Estimated by a model fitted to DFT

| Crystal | Theory | Remark | Separation work [J m⁻²] |
|---|---|---|---|
| Pm-3m HoRh(110) on P43212 Cu2S(100) | estimated r2SCAN+rVV10 | this method failed a lab check: work of separation | 2.16 |